ML estimates for real and hypothetical materials:

At the ML-r2SCAN+rVV10 level, K4Mn2Tl3InSn6Br24 (C2/m, no. 12) shows a valence-band separation Ev1 − Ev2 within the VBM spin channel of 0.064 eV. According to ML-DFT (r2SCAN), Li2YCuNi2Pb2O8 (P2221, no. 17) has a valence-band separation Ev1 − Ev2 within the VBM spin channel of 0.019 eV. According to ML-DFT (r2SCAN), Na3IrCl6 (P21/c, no. 14) has a valence-band separation Ev1 − Ev2 within the VBM spin channel of 0.000 eV. At the ML-r2SCAN+U level, NiTeO4 (Cmcm, no. 63) shows a valence-band separation Ev1 − Ev2 within the VBM spin channel of 0.030 eV.